Estimated by a model fitted to DFT

ML-predicted HSE06 gives the As–La complex (As_Zr–La_Zr) in monoclinic ZrO2 a binding energy E_b for As_Zr (q = +1) + La_Zr (q = 0) -> (As_Zr-La_Zr) (q = +1) (isolated defects minus complex) of 0.77 eV.
ML-predicted HSE06 gives the Mo–Be complex (Mo_Zn–Be_i) in wurtzite ZnO (P63mc) a binding energy E_b for Mo_Zn (q = +3) + Be_i (q = +2) -> (Mo_Zn-Be_i) (q = +5) (isolated defects minus complex) of -2.39 eV.
ML-HSE06 gives Cl on C's site next to Ti on Si's site in 4H-SiC (P63mc) a binding energy E_b for neutral pair from neutral constituents (isolated defects minus complex) of 1.44 eV.
ML-predicted r2SCAN gives S diffusing interstitially in GaN (P63mc) (wurtzite, doubly positive) a migration barrier of 1.3 eV.
estimated HSE06 gives C on O's site next to Lu on Al's site in alpha-Al2O3 (R-3c) a binding energy E_b for C_O (q = -1) + Lu_Al (q = 0) -> (C_O-Lu_Al) (q = -1) (isolated defects minus complex) of 0.07 eV.
ML-estimated HSE06 predicts that the Mg–vacancy complex (Mg_Ce–V_Ce) in ceria (CeO2) (Fm-3m) has a binding energy E_b for Mg_Ce (q = -2) + V_Ce (q = -4) -> (Mg_Ce-V_Ce) (q = -6) (isolated defects minus complex) of -0.54 eV.
ML-HSE06 gives the N–Mn complex (N_O–Mn_i) in bixbyite In2O3 (remark: shallow levels aren't counted) a charge-state transition level (3+/2+) referenced to the VBM of 1.09 eV.
estimated HSE06 predicts that diffusion of Y-site W via Y vacancies in Y2O3 (Ia-3) (bixbyite, net charge 0) has a migration barrier of 3.27 eV.